Machine-learning estimates, not calculations

[ML-estimated DFT-HSE06] cubic aluminium arsenide, complex formed by iron incorporated on the aluminum sublattice and nitrogen incorporated on the arsenic sublattice (remark: shallow levels aren't counted): (0/−1) acceptor level below the conduction band = 1.2 eV
[surrogate DFT-HSE06] hexagonal gallium(III) nitride, complex formed by barium incorporated on the gallium sublattice and rhenium incorporated on the gallium sublattice (remark: shallow levels aren't counted): donor ionization energy (+1/0) = 1.14 eV
[ML-predicted DFT-HSE06] 3C-carborundum (No. 216), complex formed by copper in an interstitial position and fluorine in an interstitial position (remark: shallow levels aren't counted): (+2/0) transition level below the conduction band = 1.86 eV
[ML-DFT-HSE06] zinc blende ZnSe (No. 216), complex formed by sulfur incorporated on the selenium sublattice and the zinc vacancy (remark: shallow levels aren't counted): (−1/−2) double acceptor level below the conduction band = 1.63 eV
[surrogate DFT-HSE06] monoclinic hafnium dioxide, complex formed by niobium incorporated on the hafnium sublattice and cobalt in an interstitial position (remark: shallow levels aren't counted): (−1/−2) double acceptor level below the conduction band = 0.42 eV
[estimated DFT-HSE06] zircon (ZrSiO4), complex formed by a silicon antisite on the zirconium site and chlorine in an interstitial position (remark: shallow levels aren't counted): (+2/+1) double donor level below the conduction band = 5.91 eV
[ML-estimated DFT-HSE06] monoclinic zirconium oxide (No. 14), complex formed by gallium incorporated on the zirconium sublattice and silicon incorporated on the oxygen sublattice (remark: shallow levels aren't counted): (+3/+1) transition level below the conduction band = 2.12 eV
[estimated DFT-HSE06] bixbyite indium sesquioxide (No. 206), complex formed by calcium incorporated on the indium sublattice and fluorine incorporated on the oxygen sublattice (remark: shallow levels aren't counted): donor ionization energy (+1/0) = 2.27 eV
[estimated DFT-HSE06] wurtzite beryllia (No. 186), complex formed by fluorine incorporated on the oxygen sublattice and lanthanum incorporated on the beryllium sublattice (remark: shallow levels aren't counted): (0/−2) transition level below the conduction band = 1.78 eV
[ML-predicted DFT-HSE06] diamond cubic Si (Fd-3m), Au on Si's site next to W on Si's site (remark: shallow levels aren't counted): donor ionization energy (+1/0) = 0.65 eV
[ML-predicted DFT-HSE06] corundum (aluminium oxide), complex formed by sulfur incorporated on the oxygen sublattice and chlorine in an interstitial position (remark: shallow levels aren't counted): (+3/+2) triple donor level below the conduction band = 6.73 eV
[surrogate DFT-HSE06] A-lanthanum(III) oxide, complex formed by indium incorporated on the lanthanum sublattice and iron in an interstitial position (remark: shallow levels aren't counted): (+2/+1) double donor level below the conduction band = 2.74 eV
[surrogate DFT-HSE06] α-quartz silicon dioxide (No. 154), complex formed by copper in an interstitial position and sodium in an interstitial position (remark: shallow levels aren't counted): (0/−2) transition level below the conduction band = 0.09 eV
[ML-predicted DFT-HSE06] MgO (Fm-3m), Ge on Mg's site next to Ti on Mg's site (remark: shallow levels aren't counted): (+4/+3) transition level below the conduction band = 4.4 eV
[ML-predicted DFT-HSE06] zincite (zinc(II) oxide), complex formed by magnesium incorporated on the zinc sublattice and chromium in an interstitial position (remark: shallow levels aren't counted): (+3/+2) triple donor level below the conduction band = 2.01 eV
[ML-DFT-HSE06] h-boron nitride (No. 194), complex formed by arsenic incorporated on the boron sublattice and scandium incorporated on the boron sublattice (remark: shallow levels aren't counted): (+2/+1) double donor level below the conduction band = 3.39 eV
[ML-DFT-HSE06] monoclinic hafnium zirconate (No. 7), complex formed by scandium incorporated on the zirconium sublattice and interstitial oxygen, an ordered alloy (remark: shallow levels aren't counted): (+2/+1) double donor level below the conduction band = 4.95 eV
[ML-estimated DFT-HSE06] ZnTe (F-43m), P on Zn's site next to Ti on Zn's site (remark: shallow levels aren't counted): (+3/+2) triple donor level below the conduction band = 2.13 eV
[ML-DFT-HSE06] wurtzite AlN (P63mc), Fe on Al's site next to Sr on Al's site (remark: shallow levels aren't counted): (+2/+1) double donor level below the conduction band = 5.48 eV
[ML-predicted DFT-HSE06] hafnon (hafnium orthosilicate), complex formed by fluorine incorporated on the oxygen sublattice and tin incorporated on the silicon sublattice (remark: shallow levels aren't counted): (+1/−1) transition level below the conduction band = 2.66 eV
[ML-estimated DFT-HSE06] zinc blende SiGe (No. 216), complex formed by zirconium incorporated on the germanium sublattice and the germanium vacancy, an ordered alloy (remark: shallow levels aren't counted): (0/−1) acceptor level below the conduction band = 0.65 eV
[surrogate DFT-HSE06] β-gallia, complex formed by boron incorporated on the gallium sublattice and phosphorus incorporated on the gallium sublattice (remark: shallow levels aren't counted): (+2/0) transition level below the conduction band = 0.54 eV
[ML-estimated DFT-HSE06] 2H-WS2 (P63/mmc), Mo on W's site next to Si on W's site (remark: shallow levels aren't counted): (0/−1) acceptor level below the conduction band = 1.21 eV
[estimated DFT-HSE06] cubic scandium(III) oxide (No. 206), complex formed by selenium incorporated on the oxygen sublattice and titanium incorporated on the scandium sublattice (remark: shallow levels aren't counted): (+3/+1) transition level below the conduction band = 4.35 eV